These calculated values have been blurred a little, so none is exact.

If you need the energy to move the impurity from the Si0.25Ge0.75 interior to the germanium interior for S in place of Ge or Si at the interface of Ge on Si0.25Ge0.75(001) (1.59×10¹⁴ per cm²) (remark: the alloy is an ordered stand-in), approximate HSE06 hybrid DFT gives about -0.03 eV.
When indium occupying Ge or Si lattice sites at the interface of Si0.5Ge0.5 on (111)-oriented silicon (sheet concentration of 1.95×10¹⁴ atoms/cm²) (remark: the alloy is an ordered stand-in) is treated with approximate HSE06 hybrid DFT, the E(impurity in Si0.5Ge0.5) − E(impurity in Si) is -0.31 eV.
If you need the impurity energy difference (In0.5Al0.5As bulk minus In0.5Ga0.5As bulk) for substitutional Fe on the Al, Ga or In site at the In0.5Al0.5As/In0.5Ga0.5As(001) heterointerface (sheet concentration of 1.44×10¹⁴ atoms/cm²), approximate r2SCAN meta-GGA gives 0.06 eV.
The approximate HSE06 hybrid DFT result for the impurity energy difference (AlN bulk minus GaN bulk) of the AlN/GaN(0001) heterojunction with an interfacial P_N defect (sheet concentration of 2.85×10¹⁴ atoms/cm²) is about 1.3 eV.
For reference, the approximate r2SCAN meta-GGA partitioning energy (bulk Ge minus bulk Si) for Sb in place of Ge or Si at the interface of Ge on Si(111) (1.95×10¹⁴ per cm²) is 0.22 eV.
For a system consisting of Fe in place of Ga or In at the interface of In0.5Ga0.5As on InP(001) (1.43×10¹⁴ per cm²), the approximate HSE06 hybrid DFT impurity energy difference (In0.5Ga0.5As bulk minus InP bulk) is about 0.0 eV.
Going by approximate r2SCAN meta-GGA, the partitioning energy (bulk Ge minus bulk Si) for Cu as an interstitial at the interface of Ge on Si(111) (1.95×10¹⁴ per cm²) (remark: another sort of site lies lower) should be 0.69 eV.
The entry for scandium sitting on gallium or indium sites where the In0.25Ga0.75N layer meets the underlying GaN(0001) (sheet concentration of 2.85×10¹⁴ atoms/cm²) (remark: a nearly equal site gives another shift) records the approximate r2SCAN meta-GGA impurity energy difference (In0.25Ga0.75N bulk minus GaN bulk) as 0.0 eV.
Density functional theory with approximate r2SCAN meta-GGA puts the E(impurity in Si0.5Ge0.5) − E(impurity in Si) for Cl as an interstitial at the interface of Si0.5Ge0.5 on Si(110) (1.19×10¹⁴ per cm²) (remark: the alloy is an ordered stand-in) at about -0.2 eV.
The approximate r2SCAN meta-GGA functional places the impurity energy difference (In0.25Ga0.75N bulk minus GaN bulk) for magnesium sitting on gallium or indium sites where the In0.25Ga0.75N layer meets the underlying GaN(0001) (sheet concentration of 2.85×10¹⁴ atoms/cm²) at -0.2 eV.
For interfacial H_i in GaP/Si(001) (sheet concentration of 1.69×10¹⁴ atoms/cm²), the E(impurity in GaP) − E(impurity in Si) at the approximate r2SCAN meta-GGA level of theory is about 0.46 eV.
If you need the E(impurity in Si0.5Ge0.5) − E(impurity in Si) for carbon occupying Ge or Si lattice sites at the interface of Si0.5Ge0.5 on (001)-oriented silicon (sheet concentration of 1.69×10¹⁴ atoms/cm²) (remark: the alloy is an ordered stand-in), approximate r2SCAN meta-GGA gives about 0.23 eV.
